Estimates, from a fitted model

Columns: ML-estimated forbidden gap [electron volts]; ML-estimated bulk modulus B [gigapascals]
Tl0.75Rb0.25BiS2 is 0.87 33.7
Ba2Cd2Na2S5 is 2.93 37.6
MgW0.96Re0.04O4 is 3.57 157
GaC$_{3}$NS$_{2}$Cl$_{5}$ is 3.73 9.6
As$_{0.1}$NdOSb$_{0.9}$Se$_{2}$ is 0.91 60
silver aluminum tin selenide AgAlSnSe$_{4}$ (#82) is 1.81 32.9
Bi2Se2.5S0.5 (R-3m) is 0.35 43.3
praseodymium thulium selenide PrTmSe$_{3}$ is 1.57 69
NB$_{3}$ is 3.00 181
AsClHg$_{3}$Se$_{4}$ is 2.15 29.4
K$_{2}$ZnGe$_{2}$Se$_{6}$ is 2.17 20.3
CsBi0.95Sb0.05Se2 is 0.86 26.7
Sn$_{0.99}$In$_{0.02}$Al$_{0.0194}$Ga$_{0.0006}$Te is 0.27 36.3
ZnEu$_{2}$Si$_{2}$Se$_{6}$O is 2.26 43.9
Na$_{2}$Ca(SeO$_{3}$)$_{2}$ is 5.02 41.9
CsGd$_{2}$Ag$_{3}$Te$_{4.9}$O$_{0.1}$ is 1.24 32.4
BaV$_{2}$S$_{0.6}$Se$_{0.4}$O$_{8}$ is 2.13 55
Rb2NaVCl6 is 2.60 21.6
Ni$_{2}$SiS$_{4}$ is 1.49 86
Mg$_{3}$As$_{2}$H$_{4}$O$_{10}$ is 5.73 64
scandium lutetium bromide Sc$_{0.9}$Lu$_{0.1}$Br$_{3}$ is 3.88 15.6
magnesium scandium copper selenide MgScCuSe$_{3}$ is 1.57 61
aluminum gallium phosphide Al$_{0.13}$Ga$_{0.87}$P is 2.29 87
Cs2LiLaCl6 (Fm-3m) is 7.38 21.0
In2Ag2Bi2S3Cl8 is 2.12 30.0
BaLi$_{3}$GeSb$_{3}$ is 0.52 32.3
Li$_{0.5}$Ge$_{0.92}$Sn$_{0.08}$Pb$_{1.75}$S$_{4}$ is 1.99 33.5
TbCdF3 (P63cm) is 3.90 72
Ag2Cd0.99Zn0.01SnS4 is 1.82 52
SbTe$_{2}$ is 0.32 35.3
GaSnAsSe is 0.74 40.3
PdK<sub>2</sub>I<sub>6</sub> is 1.11 14.4